# Neural-network predictions for possibly hypothetical materials

1. amorphous As48S41Se11: ML-r2SCAN+D3 (remark: a learned potential made the glass) estimated gap without tail states 1.9 eV
2. amorphous Sb36As3Se52Si9: ML-r2SCAN+D3 (remark: a learned potential made the glass) estimated gap without tail states 1.6 eV
3. amorphous Si98Mg2 oxide: ML-r2SCAN (remark: a learned potential made the glass) estimated gap with tail states 5.1 eV
4. amorphous Mg10Ga3S82Se5: ML-r2SCAN+D3 (remark: a learned potential made the glass) estimated gap without tail states 2.0 eV
5. amorphous Si0.78Mg0.15Sc0.07O1.298N0.345: ML-r2SCAN (remark: a learned potential made the glass) estimated gap with tail states 3.5 eV
6. amorphous Ge28Te72: ML-HSE06 (remark: a learned potential made the glass) estimated gap without tail states 1.2 eV
7. amorphous Ta43Si25Y16Ti16 oxynitride with 31% N: ML-HSE06 (remark: a learned potential made the glass) estimated gap with tail states 3.3 eV
8. amorphous Ga12Al14Te28Se46: ML-r2SCAN+D3 (remark: a learned potential made the glass) estimated gap without tail states 1.3 eV
9. amorphous 63.9SiO2-28.6Al2O3-7.5Ta2O5 (mol%): ML-r2SCAN (remark: a learned potential made the glass) estimated gap with tail states 4.0 eV
10. amorphous Ge27Ga23Al10Se40: ML-r2SCAN+D3 (remark: a learned potential made the glass) estimated gap without tail states 1.7 eV
11. amorphous As23Si17Ge14Te13Se33: ML-r2SCAN+D3 (remark: a learned potential made the glass) estimated gap without tail states 1.5 eV
12. amorphous As29Si19Se52: ML-HSE06 (remark: a learned potential made the glass) estimated gap without tail states 2.5 eV
13. amorphous Ge30Se20S50: ML-r2SCAN+D3 (remark: a learned potential made the glass) estimated gap without tail states 2.2 eV
14. amorphous Sb74Sc26 oxynitride with 9% N: ML-HSE06 (remark: a learned potential made the glass) estimated gap with tail states 3.3 eV
15. amorphous Sb8Mg5S87: ML-HSE06 (remark: a learned potential made the glass) estimated gap without tail states 2.6 eV
16. amorphous Ga13Sb6Se70Te11: ML-HSE06 (remark: a learned potential made the glass) estimated gap without tail states 1.6 eV
17. amorphous As42Ge12S16Te30: ML-r2SCAN+D3 (remark: a learned potential made the glass) estimated gap without tail states 1.2 eV
18. amorphous Si0.95Ti0.05O1.714N0.19: ML-HSE06 (remark: a learned potential made the glass) estimated gap with tail states 4.0 eV
19. amorphous 55.1La2O3-31.8Al2O3-13.1SiO2 (mol%): ML-HSE06 (remark: a learned potential made the glass) estimated gap with tail states 5.2 eV
20. amorphous Si0.58Ta0.36Ti0.06O1.532N0.432: ML-r2SCAN (remark: a learned potential made the glass) estimated gap with tail states 2.5 eV
21. amorphous Si0.93Sr0.07O1.197N0.489: ML-r2SCAN (remark: a learned potential made the glass) estimated gap with tail states 3.6 eV
22. amorphous 72.6GeO2-27.4Sc2O3 (mol%): ML-HSE06 (remark: a learned potential made the glass) estimated gap with tail states 4.9 eV
23. amorphous Sb65Se35: ML-HSE06 (remark: a learned potential made the glass) estimated gap without tail states 1.3 eV
24. amorphous Se21Si8Te71: ML-HSE06 (remark: a learned potential made the glass) estimated gap without tail states 1.4 eV